Machine-learning estimates, not calculations

ferroelectric orthorhombic HfO2, complex of Mn on the Hf site and Mn on the Hf site by ML-estimated HSE06 => complex binding energy, Mn_Hf(+1) + Mn_Hf(+2) → Mn_Hf–Mn_Hf(+3) -0.04 eV